Note: every value here is a machine-learned estimate of the named method's result; none was calculated or measured. Some random noise has been added.

The binding energy (neutral pair relative to its separate neutral parts, positive if bound) for the 1NN complex of substitutional Be on the Zn site with substitutional vanadium on the Zn site in zinc-blende ZnTe, according to surrogate HSE06, is 0.7 eV.
[surrogate r2SCAN] The segregation energy per dopant atom for the In_Si substitutional defect at the interface of Rh (fcc) on Si(001) (remark: an idealized interface) is -1.29 eV.
Checked the surrogate HSE06 binding energy (separated minus paired, all defects neutral) for the nearest-neighbour pair of the Sb-on-O substitution and the Cu interstitial in litharge-type SnO and got 0.88 eV.
Method: surrogate HSE06; property: neutral binding energy (referenced to the two isolated neutral defects, positive if pairing is favoured); structure: SiGe with C substituting for Ge sitting right next to Pd occupying one Si site; value: 0.5 eV.
The value we adopt for the surrogate HSE06 defect-defect binding energy of the nearest-neighbour configuration of Fe on the W sublattice and a single Mo adatom in monolayer WS2 (remark: all defects neutral) is 3.8 eV.
Note on HfO2 (P21/c) with a single Ru interstitial sitting right next to Mo at an interstitial site: neutral-pair binding energy (positive when the pair is more stable than its separate neutral parts) with surrogate HSE06 is 0.9 eV.
The surrogate HSE06 result for the binding energy (separated minus paired, all defects neutral) of the S_As substitutional defect with the F_i defect as its nearest neighbour in AlAs (F-43m) is about 2.17 eV.
Our surrogate r2SCAN estimate of the work of separation (relaxed, with the impurity staying on whichever surface gives the lower energy) for the Pd(001)/C-ended tungsten carbide-type WC(0001) stack with Al at 8.0 atoms per nm² between the layers (remark: not checked against measurements) is about 3.0 J/m2.
Surrogate HSE06 predicts the binding energy (cost of moving the two defects far apart, all species neutral) for a complex of a single vacancy and the Cu-on-C substitution at nearest-neighbour separation in diamond to be about 6.8 eV.
The defect-pair binding energy obtained with surrogate HSE06 for a pair of adjacent defects in 4H-SiC comprising Ta occupying one Si site and an interstitial O atom (remark: all defects neutral) is 2.82 eV.
